Calculated results with some random noise added

formula; system; theory; remark; result
4H-SiC; single S atom replacing C as a nearest neighbour of N at a site normally held by C; approximate HSE06; -; charge-neutral pair binding energy 0.64 eV
monoclinic HfO2; strontium at a hafnium site next to zirconium substituting for hafnium; approximate HSE06; the host may rearrange around Sr_Hf(0); neutral complex dissociation energy -0.39 eV
monoclinic ZrO2; yttrium atom occupying a zirconium site beside nitrogen replacing an oxygen atom; approximate HSE06; -; complex binding energy for total charge -2 -0.62 eV